Estimates for ideal, clean interfaces

I-42m Zr3GeO8(103) on P-31m CaSb2O6(11-20) by ML-r2SCAN+rVV10 → ideal work of separation 2.2 J m-2
Pm-3m TmMg (100)/Fm-3m Rh (111) interface by ML-r2SCAN+rVV10 → ideal work of separation 4.4 J m-2
LaInO<sub>3</sub> (010)/Ba (110) interface by ML-r2SCAN+rVV10 (remark: this method failed a lab check: a work of adhesion's change between two substrates) → ideal work of separation 3 J m-2
Im-3m Fe (110)/Pmn2<sub>1</sub> Cu<sub>2</sub>HgSiS<sub>4</sub> (010) interface by ML-r2SCAN+rVV10 (remark: this method failed a lab check: work of separation) → ideal work of separation 2 J m-2
I4/mmm WSi<sub>2</sub> (101)/Fddd RuAl<sub>2</sub> (001) interface by ML-r2SCAN+rVV10 (remark: this method failed a lab check: work of separation) → ideal work of separation 3.2 J m-2
P6/mmm YB<sub>2</sub> (10-10)/Pm-3m VIr<sub>3</sub> (100) interface by ML-r2SCAN+rVV10 → ideal work of separation 6.1 J m-2
Fm-3m Al (110)/Pnma GdScO<sub>3</sub> (001) interface by ML-r2SCAN+rVV10 (remark: this method failed a lab check: work of separation) → ideal work of separation 1.6 J m-2
P6/mmm AlB<sub>2</sub> (10-11)/Cmcm ZrSi<sub>2</sub> (021) interface by ML-r2SCAN+rVV10 → ideal work of separation 2.1 J m-2
Pm-3m HoTl (110)/P4<sub>2</sub>/mnm MoO<sub>2</sub> (100) interface by ML-r2SCAN+rVV10 → ideal work of separation 2.4 J m-2
Pm-3m LaSn<sub>3</sub> (110)/Im-3m Ta (100) interface by ML-r2SCAN+rVV10 → ideal work of separation 3.2 J m-2
Pnma LaLuO<sub>3</sub> (100)/I4mm BaSrTi<sub>2</sub>O<sub>6</sub> (100) [perovskite (110)] interface by ML-r2SCAN+rVV10 → ideal work of separation 2.7 J m-2
I41/amd WB(001) on R-3m AgScO2(01-12) by ML-r2SCAN+rVV10 (remark: this method failed a lab check: work of separation) → ideal work of separation 1.9 J m-2
Fm-3m Cu(100) on Pnma IrGe(001) by ML-r2SCAN+rVV10 → ideal work of separation 2.8 J m-2
Pm-3m YPt<sub>3</sub> (111)/Pm-3m TmTl (110) interface by ML-r2SCAN+rVV10 → ideal work of separation 3 J m-2
P6/mmm FeSn (20-21)/P4/nmm ZrS (001) interface by ML-r2SCAN+rVV10 → ideal work of separation 0.8 J m-2
I4/mcm Mo5Si3(110) on P4/mmm CuAu(101) by ML-r2SCAN+rVV10 → ideal work of separation 3.2 J m-2